Predictions of a model fitted to DFT for known or invented materials (not simulated directly):

glassy Si0.44Al0.34Y0.22O0.951N0.512
functional: ML-r2SCAN with HSE06's shift
remark: a learned potential made the glass; this method failed a lab check
estimated E_Tauc: 4.83 eV

ScIn23Al8P32 (P-42m, No. 111), oxygen replacing phosphorus
functional: ML-r2SCAN with HSE06 band edges
remark: further charges may be stable
(0/1-) charge transition level above the VBM: 1.47 eV

Y4Co17B3 (R-3c)
functional: ML-r²SCAN
modulus of rigidity: 57 GPa

In0.125Ga0.875As/AlAs0.8125Sb0.1875 on GaAs(001)
functional: ML-HSE06 + SOC
remark: this method failed a lab check
conduction-band offset (AlAs0.8125Sb0.1875 minus In0.125Ga0.875As): 0.18 eV

Ni2NbBi (Fm-3m, No. 225), (110) face
functional: an ML model of the study of adsorption in HSE06 (starting from r2SCAN's structures)
HSE06 adsorption energy of OH: -1.06 eV

HgSc2Se4 (Fd-3m), at 300 K
functional: ML-r2SCAN+rVV10
phonon thermal conductivity of the isotopically pure crystal: 2.01 W m⁻¹ K⁻¹

BAsO4(100) on a La3TaO7(110) substrate
functional: ML-r2SCAN+rVV10 with HSE06 band edges
valence-band offset (BAsO4 minus La3TaO7): -3.59 eV

LiCa2In2RhF12 (P21, No. 4)
functional: ML-r²SCAN
effective mass (holes): 20.8 m₀

Y2Al3Ag3GeS10 (I-42m, No. 121)
functional: ML-r2SCAN+rVV10
remark: without LO-TO splitting
highest-frequency Γ mode without LO–TO splitting: 470 cm⁻¹

Ac3CuSiS7 (P63, No. 173), copper-on-actinium antisite
functional: ML-HSE
remark: further charges may be stable
(0/1-) charge transition level above the VBM: 0.36 eV

Mg2F3 (C2/c, No. 15)
functional: ML-HSE
estimated E_g: 2.07 eV

Na3GaAs2 (Ibam)
functional: ML-r²SCAN
remark: without LO-TO splitting
highest-frequency Γ mode without LO–TO splitting: 251 cm⁻¹

K0.5Na0.5Nb0.5Sb0.5O3/KSb0.5Nb0.5O3 heterostructure grown on Ba0.5Sr0.5Hf0.25Sn0.75O3(001)
functional: an ML model of a dielectric-dependent hybrid + SOC
remark: this method failed a lab check
valence-band offset (K0.5Na0.5Nb0.5Sb0.5O3 minus KNb0.5Sb0.5O3): -0.01 eV

KNaSb2O4 (C2, No. 5)
functional: ML-r²SCAN
modulus of rigidity: 16.9 GPa

Re6GaAs13 (R3m, No. 160), hydrogen interstitial
functional: an ML model of the study of a defect (r2SCAN, against HSE06's band edges)
remark: further charges may be stable
mid-gap defect formation energy in the most favourable chemical-potential limit: 1.40 eV

double-layer IrNiTe4
functional: ML-r2SCAN+rVV10
remark: this method failed a lab check
work of adhesion: 0.747 J m⁻²